Machine-learning estimates for known or invented materials (not calculations).

We ran ML-r2SCAN+rVV10 with HSE06 band edges on HfN (100)/ZrSe2 monolayer (remark: this method failed a lab check) and found that its φ_Bn is 0.21 eV.

When Pu2Te3Se [Pm] is calculated with ML-HSE, the predicted E_gap is 0.00 eV.

We ran ML-r2SCAN+rVV10 on Co6Cu4AgTe5 [Pnma] and found that its shear modulus G is 31.8 GPa.

When the (Se_Ag + Ag_Se) defect complex in Zr3Ag9PSe13 [Fmm2] (charge: 0) is calculated with ML-r2SCAN+rVV10, the E_f (close antisite pair) is 1.77 eV.